ML-r²SCAN+rVV10 gives amorphous As26Pb23Se47S4 (remark: a learned potential made the glass) an E of 20 GPa. ML-r²SCAN+rVV10 predicts that non-crystalline B–Hf–O–N (23.3 at.% B, 18.3 at.% Hf, 31.5 at.% O and 26.8 at.% N) (remark: a learned potential made the glass) has an E of 120 GPa. ML-r²SCAN+rVV10 predicts that non-crystalline Si14.1Al13.4Ge5.4B3.2O63.9 (remark: a learned potential made the glass) has an E of 73 GPa. ML-r²SCAN+rVV10 gives non-crystalline La16.2Si11.2Zr6.1Ti2.5O64 (remark: a learned potential made the glass) an E of 85 GPa. ML-r²SCAN+rVV10 predicts that amorphous Si66Ti18La9Hf7 oxide (remark: a learned potential made the glass) has an E of 70 GPa. ML-r²SCAN+rVV10 gives non-crystalline Al–Mg–Si–Zr–O–N (17.7 at.% Al, 10.2 at.% Mg, 9.3 at.% Si, 7.1 at.% Zr, 27.8 at.% O and 27.8 at.% N) (remark: a learned potential made the glass) an E of 161 GPa. ML-r²SCAN+rVV10 gives non-crystalline AgTeSe (atomic ratio Ag:Te:Se = 23:41:36) (remark: a learned potential made the glass) an E of 28 GPa. ML-r²SCAN+rVV10 gives non-crystalline Si–B–O–N (26.7 at.% Si, 15 at.% B, 23.3 at.% O and 35 at.% N) (remark: a learned potential made the glass) an E of 147 GPa. ML-r²SCAN+rVV10 gives amorphous Sc5Te55Se40 (remark: a learned potential made the glass) an E of 18 GPa. ML-r²SCAN+rVV10 predicts that non-crystalline BCN (atomic ratio B:C:N = 22:55:23, 2.652 g/cc) (remark: a learned potential made the glass) has an E of 364 GPa. ML-r²SCAN+rVV10 gives non-crystalline Ga21.8Si12.6Zn3.8O61.8 (remark: a learned potential made the glass) an E of 85 GPa. ML-r²SCAN+rVV10 gives non-crystalline Ga11.6In10.8Sn9.2Zn8.4O60.2 (remark: a learned potential made the glass) an E of 112 GPa.